Learned estimates of DFT results for materials that may not exist (not simulated directly)

Cs2WBr2Cl4 (space group I4/mmm) | ML-r2SCAN+U+rVV10 | c-axis electron effective mass 3.7 m_0